# Properties predicted by machine learning (not first-principles results)

* lanthanum in rhodium at 800 K: ML-r²SCAN free energy change per solute atom on segregation from the bulk to grain boundaries -1.79 eV
* a-ZrO2–LaZr interface: ML-r²SCAN (remark: a learned potential made the glass) unrelaxed work of adhesion 3.60 J/m²